Estimates for ideal, clean interfaces

Within ML-r²SCAN+rVV10, the NbIr3 (110)/ErNiSb (110) interface (remark: this method failed a lab check: work of separation) is found to have an interfacial work of separation of 3.6 J/m².
Fm-3m MgO(100) on P-6m2 InSe(0001) was studied in ML-r²SCAN+rVV10, where its interfacial work of separation equals 0.3 J/m².
Within ML-r²SCAN+rVV10, the cubic ZnS (111)A/RbLaSe2 (0001) interface is found to have an interfacial work of separation of 0.2 J/m².
the Be (0001)/MgGeP2 (101) interface was studied in ML-r²SCAN+rVV10 (remark: this method failed a lab check: work of separation), where its interfacial work of separation equals 1.2 J/m².
P63/mcm Hf5Al3N(10-10) on Pnma SrHfO3(001) was studied in ML-r²SCAN+rVV10 (remark: this method failed a lab check: work of separation), where its interfacial work of separation equals 1.8 J/m².
Within ML-r²SCAN+rVV10, the SrIn2P2 (0001)/rhombohedral MoS2 (0001) interface is found to have an interfacial work of separation of 0.6 J/m².
the AlB2 (10-11)/Au (111) interface was studied in ML-r²SCAN+rVV10, where its interfacial work of separation equals 2.2 J/m².
Within ML-r²SCAN+rVV10, the PdCu3 (110)/Nb3Te4 (10-10) interface is found to have an interfacial work of separation of 2.1 J/m².
Within ML-r²SCAN+rVV10, the LaPb3 (111)/cubic GeTe (111) interface (remark: this method failed a lab check: work of separation) is found to have an interfacial work of separation of 0.9 J/m².
Within ML-r²SCAN+rVV10, R-3m RbTmS2(10-11) on P-3m1 CaI2(0001) is found to have an interfacial work of separation of 0.2 J/m².
Within ML-r²SCAN+rVV10, P213 PdGa(111) on P63/mmc Cd(0001) is found to have an interfacial work of separation of 2.1 J/m².
Within ML-r²SCAN+rVV10, the Rb2S3 (100)/rhombohedral LaAlO3 (11-20) interface is found to have an interfacial work of separation of 0.8 J/m².
the Sb2Te (0001)/MoSi2 (001) interface was studied in ML-r²SCAN+rVV10, where its interfacial work of separation equals 1 J/m².
Immm Nb3B4(001) on R-3m CuAlO2(11-20) was studied in ML-r²SCAN+rVV10 (remark: this method failed a lab check: work of separation), where its interfacial work of separation equals 2 J/m².
the CoSi (110)/Pt6Si5 (001) interface was studied in ML-r²SCAN+rVV10, where its interfacial work of separation equals 3.1 J/m².
the Fe3Al2Si4 (001)/TaSe3 (10-1) interface was studied in ML-r²SCAN+rVV10, where its interfacial work of separation equals 1.5 J/m².